# Neural-network predictions for real and hypothetical materials

Formula & Space group & Functional & Electron density of states mass [m_e] \\
\hline
K2BO2F & Cmcm & ML-DFT-r2SCAN & 0.6 \\
Ba₂Sr₂BeO₅ & Cc, No. 9 & ML-DFT-r2SCAN & 0.9 \\
RuC₄O₄I₂ & C2/c, No. 15 & ML-DFT-r2SCAN & 6 \\
La2Se2S & Pnma & ML-r2SCAN+rVV10 & 0.5 \\
C₁₃F₂₁RbO₄ & P1, No. 1 & ML-r2SCAN+rVV10 & 7 \\
Mn₂NiGaF₈ & P2/m, No. 10 & ML-r2SCAN+U & 0.8 \\
MgTiSiO5 & P-62c & ML-DFT-r2SCAN & 5 \\
NdLaO3 & Pnma & ML-DFT-r2SCAN & 3 \\